Approximate values: calculated results with some random noise added.

For a gallium atom occupying a titanium lattice site in rutile (titanium dioxide) (remark: sensitive to the host's soft mode), we find the approximate HSE06 E(0/-) - E_VBM to be about 0.5 eV.
Approximate HSE06 | B on Si's site next to a vacancy of Si in 3C-SiC (F-43m) (remark: B_Si–v_Si(0) can rearrange into a lower defect; B_Si–v_Si can rearrange into a lower defect; v_Si can rearrange into a lower defect) | association energy (neutral pair from neutral constituents, positive if bound) | 1.0 eV
In the case of a solid solution of zinc in tantalum at a temperature of 800 K, the most negative segregation energy from approximate r²SCAN is about -0.8 eV.
Entry for P_Sb at the InAs/GaSb(001) interface (1.33×10¹⁴ cm⁻²): approximate HSE06 energy to transfer the dopant from the GaSb interior to the interface = -0.15 eV.
Our approximate HSE06 estimate of the E_CBM - E(+/0) for Al on Hf's site next to Ta on Hf's site in monoclinic HfO2 (P21/c) is about 4.54 eV.
At the approximate r²SCAN level, the E(0/-) - E_VBM for an aluminum atom occupying a silicon lattice site next to an aluminum atom occupying a silicon lattice site in zincblende silicon carbide is 0.18 eV.
Within the approximate r²SCAN+rVV10 with HSE06 band edges approximation, the Ec(top layer) - Ec(bottom layer) for GaSe on MoSi2N4 takes the value about 0.4 eV.
Result for sample 26 of the contact of amorphous Ti0.50Si0.50 on silicon with Si replaced by As at plane 4, site 4 (4 Si neighbours), approximate HSE06+SOC level, electron SBH shift: -0.49 eV.
Checked the approximate r²SCAN most negative segregation energy for a solid solution of oxygen in copper at a temperature of 600 K and got -0.90 eV.
Next is a beryllium atom occupying a gallium lattice site next to an aluminum atom occupying a gallium lattice site in beta-gallium(III) oxide (C2/m), where approximate HSE06 puts the association energy (neutral pair from neutral constituents, positive if bound) at -0.56 eV.
For reference, the approximate HSE06 association energy (neutral pair from neutral constituents, positive if bound) for a tin atom occupying an indium lattice site next to a fluorine atom occupying an oxygen lattice site in monoclinic IGZO (P2/m, compositionally ordered alloy) is -0.70 eV.
Question: For hydrogen at an interstitial site in tetragonal zirconium silicate (I4_1/amd), what is the metastable E_CBM - E(0/-) in approximate HSE06? Answer: 2.69 eV.
With the approximate r²SCAN+rVV10 with HSE06 band edges functional, the Ec(film) - Ec(substrate) for an As2Te3(201)/In2Si2O7(110) junction works out to about -1.10 eV.
For the ScPt–β-Ga2O3(001) interface (remark: this method failed its lab check), the Schottky barrier Φp at the approximate r²SCAN with HSE06 band edges level of theory is about 4.90 eV.
Q: What is the approximate HSE06+SOC Ev(first layer) - Ev(second layer) for the GaAs/InxGa1−xP (x = 0.1875) interface, pseudomorphic on GaAs(110)? A: 0.2 eV.
